Neural-network predictions.

* HfTi2Pd (space group P4mm): ML-r2SCAN Poisson's ratio 0.33
* Tl2Co2SeO3 (space group #129), at 300 K: ML-r²SCAN+U tunnelling contribution as a percentage of thermal conductivity 14
* MgAg2Ge (space group #36): ML-r2SCAN absorptive part of the interband relative permittivity at 0.5 eV 46
* CdGaSiAs3 (space group P-1): ML-r²SCAN+rVV10 crystal density 5.1 g/cm3
* CePd2In4 (space group #62): ML-r2SCAN Poisson's ratio 0.33
* C9H14Br5Cu2N (space group #2): ML-r²SCAN+rVV10 estimated a_V (lowest direct gap) 0.1 eV
* ordered Sr2Sn2Sb2As0.125P0.875 (space group #65): ML-r²SCAN+rVV10 ⟨ε_2^inter⟩ (800–2500 nm) 17
* CaCu8Ga4 (space group I4/mmm): ML-r2SCAN absorptive part of the interband relative permittivity at 1.25 eV 34
* Ti2Ni2Rh2InAl (space group Pmma): ML-r2SCAN magnon band width 176 meV
* PtSbS (space group #198): ML-r2SCAN bulk modulus under hydrostatic loading 112 GPa
* Sc2MnO2 (space group #12): ML-r2SCAN average volume per atom 13 Å³/atom
* Sr2Sc2Se5 (space group #36): ML-r2SCAN phonon band center 141 cm^-1